ML-r2SCAN + SOC gives Nb3Th2AgO12 (C2/c, monoclinic) a valence-band spin splitting of 0.00 meV.

ML-r2SCAN with HSE06 band edges predicts that a TaRh3/GaAs(100) stack (remark: this method failed a lab check) has a hole Schottky barrier of 0.58 eV.

ML-r2SCAN predicts that Sr2WSe5 (P21/c) has a r2SCAN gap without SOC of 0.75 eV.

ML-r2SCAN+rVV10 gives Se12H14CuO7P2 (C2/c, monoclinic) a hole DOS effective mass of 5.3 m_0.

ML-r2SCAN+U and HSE06 predicts that K2NpF6 (P-62m) has a maximum longitudinal piezoelectric strain coefficient of 6.5 pC/N.

ML-r2SCAN+rVV10 predicts that hexagonal Ti2AlC(0001) on a cubic HoTl(111) substrate has a contact potential across the interface of 1.08 eV.

ML-r2SCAN gives Mn2CoV (Amm2, orthorhombic) a Debye temperature (ΘD) of 476 K.

ML-r2SCAN+rVV10 shifted to the HSE06 gap predicts that Sn2PbCl6 (R-3m, rhombohedral) has an ideal PCE at 0.5 μm absorber thickness (direct transitions only) of 0.5 %.

ML-r2SCAN gives NiHfCa2 (Cmcm, orthorhombic) a bulk resistivity times mean free path along the axis where the product is largest of 51 ×10⁻¹⁶ Ω m².

ML-r2SCAN+rVV10 gives Bi2Sn2K2S (I4/mmm, tetragonal) a DOS at EF with SOC of 0.208 per eV per atom.

ML-r2SCAN gives IrRhNbMg (F-43m, cubic) a reflectivity (650 nm) of 48.0 %.

ML-r2SCAN gives GaBa2N (Cmcm, orthorhombic) an imaginary part of the dielectric constant at a wavelength of 633 nm of 9.4.